Estimates for ideal, clean interfaces

crystal	theory	remark	W_sep [J/m^2]
P213 CoSi(100) on Fm-3m TmN(100)	estimated r2SCAN+rVV10	this method failed a lab check: work of separation	2
NbAu2(10-11) (P6/mmm)/Hf2Ge(211) (I4/mcm) interface	estimated r2SCAN+rVV10	-	3.6
Re(10-10) (P63/mmc)/InN(10-10) (P63mc) interface	estimated r2SCAN+rVV10	this method failed a lab check: work of separation	3
Ti2GaC(0001) (P63/mmc)/Re(10-11) (P63/mmc) interface	estimated r2SCAN+rVV10	-	5.8
AlTi4N3(0001) (P63/mmc)/Pt3Ge2(100) (Pnma) interface	estimated r2SCAN+rVV10	-	4.8
GdSb(100) (Fm-3m)/Ag2BaSnS4(001) (I222) interface	estimated r2SCAN+rVV10	this method failed a lab check: work of separation	0.8
Nb3B2(100) (P4/mbm)/AlSb(110) (F-43m) interface	estimated r2SCAN+rVV10	this method failed a lab check: work of separation	2.9
Zr5Te6(11-20) (P-3m1)/Sr3SiO(001) (Pnma) interface	estimated r2SCAN+rVV10	this method failed a lab check: work of separation	1.1
Cmcm CrB(010) on I-4m2 KGa3(112)	estimated r2SCAN+rVV10	this method failed a lab check: work of separation	3
P63/mmc Os(10-10) on R-3 Mo3Te4(10-11)	estimated r2SCAN+rVV10	-	2
TiTe2(0001) (P-3m1)/LaZn(110) (Pm-3m) interface	estimated r2SCAN+rVV10	-	1.4
Ag2SO4(011) (Fddd)/SrF2(110) (Fm-3m) interface	estimated r2SCAN+rVV10	-	0.8